ML estimates for materials that may not exist (not calculations).

[ML-r2SCAN meta-GGA] monoclinic CaTa2O6 [No. 12], (0 0 1) face, from the bulk band edges: VBM depth below vacuum = 5.9 eV
[ML-r2SCAN meta-GGA] Ag3PtN5O16 [P21/c], (100) surface, from the bulk band edges: VBM depth below vacuum = 7.0 eV
[ML-HSE06 hybrid DFT] monoclinic Bi2Te3 [No. 11], (1 0 0) face, from the bulk band edges: VBM depth below vacuum = 5.3 eV
[ML-HSE06 hybrid DFT] monoclinic C20H18 [No. 5], (1 0 0) face, from the bulk band edges: VBM depth below vacuum = 5.2 eV
[ML-HSE06 hybrid DFT] trigonal BiTiSbO6 [No. 163], (0001) face, from the bulk band edges: VBM depth below vacuum = 5.7 eV
[ML-r2SCAN+U] trigonal Cs6CaV2O8Te [No. 164], (10-11) face, from the bulk band edges: VBM depth below vacuum = 3.0 eV
[ML-r2SCAN meta-GGA] orthorhombic Rb2Sr2GeNb2O10 [No. 68], (1 3 1) face, from the bulk band edges: VBM depth below vacuum = 5.4 eV
[ML-r2SCAN meta-GGA] DySF [P4/nmm], (101) surface, from the bulk band edges (remark: 4f levels left out): VBM depth below vacuum = 6.6 eV